rhombohedral Y<sub>8</sub>C<sub>3</sub>NSe<sub>3</sub> (space group R-3m), (10-11) face
functional: ML-r2SCAN meta-GGA
work function: 3.3 eV

Er2Lu4Mn3Ge6 (space group R-3m)
functional: ML-r2SCAN meta-GGA
shear modulus: 60 GPa

cubic ZnIn<sub>2</sub>S<sub>4</sub> (space group Fd-3m)
functional: ML-r2SCAN meta-GGA
remark: without LO-TO splitting
highest zone-center phonon frequency: 349 cm-1

monolayer phosphorene supported on Td-WTe<sub>2</sub>
functional: ML-r2SCAN+rVV10
unrelaxed work of separation: 0.3 J/m²

cubic Sc<sub>5</sub>TiIn<sub>2</sub> (space group Pm-3m)
functional: ML-r2SCAN meta-GGA
shear modulus: 46 GPa

SrHfO<sub>3</sub>–K<sub>0.5</sub>Ag<sub>0.5</sub>Nb<sub>0.75</sub>Sb<sub>0.25</sub>O<sub>3</sub> heterointerface, strained to KTaO<sub>3</sub> (001)
functional: an ML model of a dielectric-dependent hybrid + spin-orbit coupling
remark: this method failed a lab check
hole barrier from the first layer into the second: -0.5 eV

SrGd4O7 (space group P-1), (01-1) surface
functional: ML-r2SCAN meta-GGA
ionization energy: 5.1 eV

orthorhombic Ga<sub>4</sub>SnO<sub>7</sub> (space group Pmn2<sub>1</sub>), Sb atom occupying a Sn lattice site (SbSn)
functional: ML-r2SCAN with HSE06 band edges
remark: further charges may be stable
transition level above valence band (+1/0): 2.9 eV